Machine-learning estimates, not calculations

When the +2 state of Ni substituting Si and migrating via a Si vacancy in SiC (3C) is calculated with surrogate HSE06, the hopping barrier for long-range diffusion is 5.95 eV.